crystal  space group  theory  remark  estimated band gap [eV]
As<sub>2</sub>K<sub>3</sub>P<sub>10</sub>ScSr<sub>11</sub>  Ibam, #72  ML-DFT-HSE06  -  1.32
HgSnSe  Cmcm  ML-DFT-HSE06  -  0.00
Ba<sub>8</sub>Hf<sub>3</sub>O<sub>24</sub>Sb<sub>4</sub>  P6<sub>3</sub>, #173  ML-DFT-HSE06  -  5.02
NaBiGeS3  P21/m  ML-DFT-HSE06  -  1.64
CaO<sub>6</sub>V<sub>3</sub>  P4<sub>2</sub>/nmc, #137  ML-DFT-HSE06  -  0.79
LiFeSiS4  C2221  ML-DFT-HSE06  -  2.42
LaSmSiO₅  P2₁/c  ML-DFT-HSE06  4f levels left out  6.35
C<sub>9</sub>H<sub>13</sub>Ga  Ccc2, #37  ML-DFT-HSE06  -  4.84